Estimates for ideal, clean interfaces

surrogate r2SCAN+rVV10 predicts that C2/m Ni3Sn4(100) on R-3m RbTmO2(0001) (remark: this method failed a lab check: work of separation) has a separation work of 0.51 J/m2.

surrogate r2SCAN+rVV10 gives ZnSnAs2(110)/Cu2CdSiTe4(110) a separation work of 0.82 J/m2.

surrogate r2SCAN+rVV10 predicts that tetragonal YSi2(001)/Nb2C(100) has a separation work of 3.38 J/m2.

surrogate r2SCAN+rVV10 predicts that Pnma SrRuO3(010) on Fd-3m Ge(100) (remark: this method failed a lab check: work of separation) has a separation work of 2.16 J/m2.

surrogate r2SCAN+rVV10 gives Pnnm FeSe2(010) on P63/mmc BN(0001) a separation work of 0.29 J/m2.

surrogate r2SCAN+rVV10 predicts that Cu(100)/WB(001) has a separation work of 3.95 J/m2.

surrogate r2SCAN+rVV10 predicts that HoMg(110)/Cu(110) has a separation work of 2.89 J/m2.

surrogate r2SCAN+rVV10 predicts that NbPd3(112)/Ti(10-10) has a separation work of 4.3 J/m2.

surrogate r2SCAN+rVV10 predicts that SrSnO3(010)/ZnSe(110) has a separation work of 0.97 J/m2.

surrogate r2SCAN+rVV10 predicts that cubic TaN(100)/BaS(100) (remark: this method failed a lab check: work of separation) has a separation work of 0.95 J/m2.

surrogate r2SCAN+rVV10 predicts that LaPt2(110)/HfMo2(100) has a separation work of 4 J/m2.

surrogate r2SCAN+rVV10 predicts that Ca(100)/Li(110) has a separation work of 0.91 J/m2.

surrogate r2SCAN+rVV10 predicts that ScAl3(110)/Ti8Se3(20-1) has a separation work of 3.29 J/m2.

surrogate r2SCAN+rVV10 gives the Al3Sc(111)/rhombohedral MoB2-type MoB2(01−12) interface (remark: this method has passed no lab check, and failed one on pairs that react) an ideal work of separation (W_sep) of 3.18 J/m2.

surrogate r2SCAN+rVV10 gives CuAu3(110)/LaPt2(110) a separation work of 3.23 J/m2.

surrogate r2SCAN+rVV10 predicts that MnO(100)/K2MgH4(001) has a separation work of 0.53 J/m2.